This document contains no calculations or measurements, only machine-learned estimates of what each named method would give. Some random noise has been added.

Within ML-HSE06, the defect-defect binding energy for Si (Fd-3m) with substitutional Cd sitting right next to an extra Zn atom between lattice sites (remark: all defects neutral) comes to about 1.9 eV.
At the ML-HSE06 level, the defect-defect binding energy for a pair of adjacent defects in WSe2 (P63/mmc) comprising the N_Se substitutional defect and one Ag atom in an interstitial position (remark: all defects neutral) is 2.1 eV.
Result for a single Si atom replacing Mo in the first coordination shell of substitutional C on the Mo site in monolayer MoS2 (remark: all defects neutral), ML-HSE06 level, pairwise binding energy: about 1.1 eV.
At the ML-r2SCAN level, the dopant segregation energy for the W interstitial at an interface site in the Tm/SiGe(001) stack (remark: an idealized interface) is about -1.9 eV.
Next is rhombohedral perovskite-type LaAlO3(11-20) coated with W(110), with 1.4e15 atoms/cm² of H at the boundary (remark: not checked against measurements), where ML-r2SCAN puts the interfacial work of separation (both surfaces relaxed, impurity retained by the one that binds it more strongly) at about 0.40 J/m².
If ML-HSE06 is used for a single H interstitial as a nearest neighbour of one Zr atom in an interstitial position in bulk hexagonal BN, the resulting pair binding energy (energy of the isolated neutral defects minus that of the neutral pair) is about 3.1 eV.
We report the ML-HSE06 association energy (energy released on pairing, with all species neutral) for a defect pair in AlN with substitutional Bi on the N site next to one Cr atom in an interstitial position as 1.02 eV.
The interface segregation energy (lowest-energy interface site minus semiconductor bulk site) that ML-r2SCAN assigns to an interface between Mo and Ge(110) containing Bi substituting for Ge (remark: an idealized interface) is -1.2 eV.
If you need the relaxed interfacial work of separation for Y(0001) deposited over 1.40 ML of C on YF3(010) (β-YF3 structure) (remark: not checked against measurements), ML-r2SCAN gives about 1.0 J/m2.
Here the defect binding energy (pair and separate parts all uncharged, positive means bound) for a single H interstitial paired with a single Mn atom replacing Si at nearest-neighbour distance in SiGe, ordered as zinc blende (the real alloy is random) is given by ML-HSE06 as 2.2 eV.
Question: For Sc at a site normally held by Si as a nearest neighbour of an empty C lattice site in 3C-SiC, what is the pair binding energy (neutral charge states, negative if unbound) in ML-HSE06? Answer: 3.1 eV.
ML-r2SCAN minimum segregation energy (interface minus semiconductor interior, at the most favourable site) for N on the Si sublattice at the plane of contact between Mo3Ga and Si(001) (remark: an idealized interface): -1.95 eV.
We consider Ca on a host lattice site next to a substitutional F atom in germanium, for which the ML-HSE06 defect-pair binding energy (all species neutral, positive for attraction) is about 3.17 eV.
The ML-r2SCAN+rVV10 value of the impurity-modified work of separation for the TiN(001)/rock salt-type NaCl(001) boundary decorated with 12.9 atoms/nm² of O (remark: this method failed a lab check: a work of adhesion's change between two substrates) is 0.4 J/m2.
The ML-HSE06 result for the binding energy (drop in energy from two distant neutral defects to one neutral pair) of C (Fd-3m) with an interstitial vanadium atom sitting right next to interstitial Li is about 3.1 eV.
Checked the ML-HSE06 defect-pair binding energy (all species neutral, positive for attraction) for a defect pair in ZnS (F-43m) with a single La atom replacing Zn next to a single Pd interstitial and got 0.74 eV.
Density functional theory with ML-HSE06 puts the pairwise binding energy for SiGe, ordered as zinc blende (the real alloy is random) with a single Na atom replacing Si sitting right next to a single Cr interstitial (remark: all defects neutral) at 2.3 eV.
